Estimates, from a fitted model

For each compound: ML-estimated elastic constant C44 [gigapascals]; ML-estimated melting point [kelvin]; ML-estimated heat of formation [eV/atom]
GaNiPd2 is 85 1400 -0.44
Pd6O is 56 1500 -0.19
P6/mmm KIn9Ag2 is 18.0 580 -0.12
Mo3Sb5.69Te1.31 is 73 1500 -0.16
Al2Mg3Si3Se12 is 21.8 1200 -1.01
Nb3Br10 is 9.9 840 -1.10
Fe3Al2(SeO4)3 is 45.4 1200 -1.76
Ce2Li2Mn3Sn5 is 37.4 1200 -0.47
tetragonal K2Te2Hg (I4/mmm, #139) is 4.68 890 -0.82
Ta3O is 104 2500 -1.03
N0.2Zr0.8 is 67 2000 -0.86
Ge3Pd5 is 52 1300 -0.54
V3BO9 is 23.7 980 -2.36
hexagonal TeC (P-6m2, #187) is 13.4 870 0.66
LaIn15Y9 is 35.6 1500 -0.61
Sc2Ti2O7 is 91 2000 -3.56